# Output of a DFT surrogate

ML-HSE gives the (001) surface of InHfPSe6 (space group P21/m) (from the bulk band edges) a VBM depth below vacuum of 6.12 eV.

ML-HSE predicts that CaV2O6(010) surface (space group C2/m) (from the bulk band edges) has a VBM depth below vacuum of 8.34 eV.